A fitted model's guesses for materials that may not exist:

[ML-r²SCAN+U] Zr₂BeZnCr₄O₁₂ [P1̄, triclinic]: volume scaling exponent of the magnetic moment = 0.23
[ML-r²SCAN+rVV10] Zn₂GeTe₄ [P3̄m1, trigonal]: CIE 1976 lightness = 66.5
[ML-r²SCAN+rVV10] film of MoTe₂(0001) [P6₃/mmc] on ZnO(0001)A [P6₃mc]: interface dipole potential = -0.38 eV
[ML-DFT-r2SCAN] Pt₄In₄Ga [P3̄m1, trigonal]: net magnetic moment μ = 0.000 μ_B/atom
[ML-DFT-r2SCAN] Y₂HfTi₂Tc₃Ir [P4̄m2, tetragonal]: ε2 at 633 nm = 23.0
[ML-r²SCAN+rVV10] Y₆Ge₂Sn₃Se [C2/m, monoclinic]: single-crystal elastic constant C11 = 125 GPa
[ML-DFT-r2SCAN] LaPdAl₂ [Cmcm, orthorhombic]: optical reflectivity R at 650 nm = 56.6 %
[ML-DFT-r2SCAN] Mg₅Al₂Zn₁₁Au₂ [P4/mmm, tetragonal]: lowest of the three principal unscreened plasma energies = 6.32 eV
[ML-DFT-r2SCAN] RbLa14B3O37 [Pc], at 300 K: phonon frequency below which 90% of the heat is carried = 142 1/cm
[ML-DFT-r2SCAN] In₄TiSe₄S₄ [R3m, rhombohedral]: maximum longitudinal piezoelectric voltage coefficient = 29 mV m/N
[ML-r²SCAN+U] ScCrO₃ [P1̄, triclinic], T = 300 K: median τ of heat-carrying phonons = 11.1 ps
[ML-DFT-r2SCAN] RhAuSn₄ [P4/mmm, tetragonal]: position of the reflectivity dip = 527 nm